Wherever a method is named below, the value is a machine-learned estimate of what it would give, not a calculation or measurement. Some random noise has been added.

With ML-HSE06, the pair binding strength (energy by which the neutral pair lies below its separate neutral constituents) for a complex of a vacancy on the Mo sublattice and an adsorbed ruthenium atom at nearest-neighbour separation in monolayer MoTe$_2$ is 3.8 eV.
For a Re-for-Al substitution complexed with Na at an interstitial site in zinc-blende AlAs (F-43m), the binding energy E_b (energy released on pairing) for neutral defects at the ML-HSE06 level of theory is 0.6 eV.
Property: pair binding energy (energy of the isolated neutral defects minus that of the neutral pair); system: the beryllium-on-W substitution in the first coordination shell of an extra tantalum atom on the monolayer in monolayer WSe$_2$; ML-HSE06 value: 3.8 eV.
The ML-HSE06 E_bind (energy cost of separating the pair) for neutral defects for the Cr-Cu pair (Cr_i–Cu_Al) in rhombohedral lanthanum aluminate is about 6.43 eV.
The short answer is that the ML-HSE06 binding energy Eb (isolated defects minus complex) for neutral pair from neutral constituents for a defect pair of S replacing As and C replacing As in cubic BAs (F-43m) is about 2.1 eV.
If ML-HSE06 is used for As on Te's site next to P on Te's site in zinc-blende CdTe (F-43m), the resulting pairing energy for neutral defects (energy released on pairing) is about 0.28 eV.
The entry for the N_{O}–Nb_{i} pair in cubic yttrium oxide records the ML-HSE06 binding energy (positive if they attract) (between neutral defects) as about 4.9 eV.
Our ML-HSE06 estimate of the neutral-pair binding energy (positive when the pair is more stable than its separate neutral parts) for the V_Mo defect immediately neighbouring one aluminum atom adsorbed on the sheet in monolayer MoSe$_2$ is 4.5 eV.
The predicted association energy (positive if bound) for neutral defects for a H–Mo defect pair (H_{i}–Mo_{i}) in diamond (C), using ML-HSE06, is about 2.6 eV.
Q: What is the ML-HSE06 pair binding energy (neutral defects, energy released on pairing) for Sc at the Al position paired with a Co interstitial defect (Sc_Al–Co_i) in zincblende aluminum arsenide? A: 0.6 eV.
We consider a complex of interstitial vanadium and a Zn interstitial in zinc-blende ZnS (F-43m, #216), for which the ML-HSE06 association energy for neutral defects (energy released on pairing) is 1.5 eV.
With the ML-HSE06 functional, the association energy (neutral pair from neutral constituents, positive means attraction) for the O–S complex (O_{i}–S_{i}) in baddeleyite (ZrO2) works out to 1.32 eV.
For the pairing energy (isolated defects minus complex) for neutral defects of the cobalt-tantalum pair (Co_i–Ta_i) in 2H-MoS2 (P6_3/mmc), ML-HSE06 yields 1.6 eV.
